Estimates for ideal, clean interfaces

Sr2In2O5 (100) with a LaSe (100) overlayer | ML-estimated r2SCAN+rVV10 (remark: this method failed a lab check: work of separation) | work per unit area to separate the interface into two free surfaces 2.91 J m-2
R-3c AlF3(10-11) on I41/amd ScPO4(110) | ML-estimated r2SCAN+rVV10 | work per unit area to separate the interface into two free surfaces 1.38 J m-2
Mo (110) with a TaTe2 (20-1) overlayer | ML-estimated r2SCAN+rVV10 | work per unit area to separate the interface into two free surfaces 1.89 J m-2
CdTe (110) with a Tl2PtCl6 (110) overlayer | ML-estimated r2SCAN+rVV10 | work per unit area to separate the interface into two free surfaces 0.28 J m-2
Re (10-10) with a Cd (10-10) overlayer | ML-estimated r2SCAN+rVV10 | work per unit area to separate the interface into two free surfaces 2.78 J m-2
Ba2TiO4 (10-1) with a K2UO4 (001) overlayer | ML-estimated r2SCAN+rVV10 | work per unit area to separate the interface into two free surfaces 0.52 J m-2
Sn2S3 (001) with a NbGe2 (0001) overlayer | ML-estimated r2SCAN+rVV10 (remark: this method failed a lab check: work of separation) | work per unit area to separate the interface into two free surfaces 1.2 J m-2
NaF (100) with a VB2 (10-11) overlayer | ML-estimated r2SCAN+rVV10 (remark: this method failed a lab check: work of separation) | work per unit area to separate the interface into two free surfaces 0.36 J m-2
AlN (10-10) with a BaAl2O4 (0001) overlayer | ML-estimated r2SCAN+rVV10 | work per unit area to separate the interface into two free surfaces 2.85 J m-2
Si2N2O (010) with a Ti6O (0001) overlayer | ML-estimated r2SCAN+rVV10 (remark: this method failed a lab check: work of separation) | work per unit area to separate the interface into two free surfaces 3.67 J m-2
Fm-3m PmPo(100) on P4/mmm FePt(100) | ML-estimated r2SCAN+rVV10 | work per unit area to separate the interface into two free surfaces 2.66 J m-2
SrSi6N8 (100) with an In (110) overlayer | ML-estimated r2SCAN+rVV10 (remark: this method failed a lab check: work of separation) | work per unit area to separate the interface into two free surfaces 1.54 J m-2
Fd-3m SrPd2(100) on F-43m ZnSe(100) | ML-estimated r2SCAN+rVV10 (remark: this method failed a lab check: work of separation) | work per unit area to separate the interface into two free surfaces 1.95 J m-2
SiC2N4 (110) with an Au (100) overlayer | ML-estimated r2SCAN+rVV10 (remark: this method failed a lab check: work of separation) | work per unit area to separate the interface into two free surfaces 0.38 J m-2
Ca3SnO (110) with a Pt2Si3 (0001) overlayer | ML-estimated r2SCAN+rVV10 (remark: this method failed a lab check: work of separation) | work per unit area to separate the interface into two free surfaces 1.84 J m-2
HoHg (111) with a Pd5B2 (201) overlayer | ML-estimated r2SCAN+rVV10 | work per unit area to separate the interface into two free surfaces 3.3 J m-2
Fm-3m ScSe(100) on Pa-3 PdAs2(100) | ML-estimated r2SCAN+rVV10 | work per unit area to separate the interface into two free surfaces 1.77 J m-2
Cu2ZnGeS4 (110) with a Cu2HgGeS4 (110) overlayer | ML-estimated r2SCAN+rVV10 | work per unit area to separate the interface into two free surfaces 1.65 J m-2
Ag (100) with an AlB2-type YSi2 (10-11) overlayer | ML-estimated r2SCAN+rVV10 | work per unit area to separate the interface into two free surfaces 1.68 J m-2
YAg (110) with a TiB2 (10-12) overlayer | ML-estimated r2SCAN+rVV10 | work per unit area to separate the interface into two free surfaces 3.26 J m-2
Pt (111)/anti-anatase-type Mo2N (100) | ML-estimated r2SCAN+rVV10 (remark: this method has passed no lab check, and failed one on pairs that react) | reversible work per unit area to separate the interface into two free surfaces 4.01 J m-2
YAlO3 (110) with a CuSe2 (001) overlayer | ML-estimated r2SCAN+rVV10 (remark: this method failed a lab check: work of separation) | work per unit area to separate the interface into two free surfaces 0.6 J m-2
Im-3m Nb(100) on Pm-3m Sr3SnO(110) | ML-estimated r2SCAN+rVV10 | work per unit area to separate the interface into two free surfaces 1.25 J m-2
Ir (001)/Ga2O3 (0001) (corundum type) | ML-estimated r2SCAN+rVV10 (remark: this method failed a lab check: a work of adhesion's change between two substrates) | reversible work per unit area to separate the interface into two free surfaces 1.39 J m-2
MgCN2 (01-12) with a RbAlF4 (100) overlayer | ML-estimated r2SCAN+rVV10 | work per unit area to separate the interface into two free surfaces 0.7 J m-2
NaMgAs (001) with a CaSO4 (010) overlayer | ML-estimated r2SCAN+rVV10 | work per unit area to separate the interface into two free surfaces 0.32 J m-2
Y (0001)/X2 oxyorthosilicate-type Y2SiO5 (001) | ML-estimated r2SCAN+rVV10 (remark: this method failed a lab check: a work of adhesion's change between two substrates) | reversible work per unit area to separate the interface into two free surfaces 1.52 J m-2
P6/mmm SrAg5(0001) on Cmcm MgTi2O5(001) | ML-estimated r2SCAN+rVV10 (remark: this method failed a lab check: work of separation) | work per unit area to separate the interface into two free surfaces 1.11 J m-2
CdO (100) with a ZrSe2 (0001) overlayer | ML-estimated r2SCAN+rVV10 | work per unit area to separate the interface into two free surfaces 0.5 J m-2
InGaAs2 (112) [zincblende (110)] with a Ta2Ni (211) overlayer | ML-estimated r2SCAN+rVV10 (remark: this method failed a lab check: work of separation) | work per unit area to separate the interface into two free surfaces 2.71 J m-2
NaBr (100) with a Cu3TaTe4 (100) overlayer | ML-estimated r2SCAN+rVV10 | work per unit area to separate the interface into two free surfaces 0.45 J m-2
SrCaSn (100) with a Nb2AlC (0001) overlayer | ML-estimated r2SCAN+rVV10 (remark: this method failed a lab check: work of separation) | work per unit area to separate the interface into two free surfaces 1.64 J m-2